{"compound": "YN", "space_group": "P4₂/mnm", "method": "ML-r²SCAN", "optical dielectric constant calculated with r2SCAN": 6.4}
{"compound": "Np₂H₂I₃Cl", "space_group": "Cc", "method": "ML-r2SCAN+rVV10", "electron effective mass [mₑ]": 11}
{"compound": "CaMgAl4Sn2N8", "space_group": "P-1", "system": "Mg migration by the vacancy mechanism, charge: 2, path: the easiest", "method": "ML-HSE06 on a learned potential's paths", "migration barrier [eV]": 2.6}
{"compound": "glassy Sn–Zn–Si–In–O (16.3 at.% Sn, 10.4 at.% Zn, 8.5 at.% Si, 1.9 at.% In and 62.9 at.% O)", "method": "ML-r²SCAN", "remark": "a learned potential made the glass", "ε(0)": 12}
{"compound": "AlFe₃C", "space_group": "Pm3̄m", "system": "carbon vacancy diffusion, path: the easiest", "method": "ML-r2SCAN on a learned potential's paths", "migration barrier [eV]": 2.9}
{"compound": "Pd₃Sc₂Na₂O₁₀", "space_group": "I4/mmm", "method": "ML-r²SCAN", "hole effective mass [mₑ]": 2.8}
{"compound": "Sn₂Fe₈Ta₃Ti₃", "space_group": "Pm3̄m", "system": "(211) surface", "method": "ML-r2SCAN+rVV10", "γ_surf [J m-2]": 2.8}
{"compound": "TlAgOsCl6", "space_group": "C2", "method": "ML-r2SCAN+rVV10", "formation energy from the elements [eV/atom]": -0.8}